According to ML-r²SCAN+rVV10, La2SnSb5 (space group Cmmm) has a bulk over shear modulus of 2.5.
According to ML-r2SCAN, Pd3Pt3In2 (space group P-6) has an interband ε2 (0.75 eV) of 48.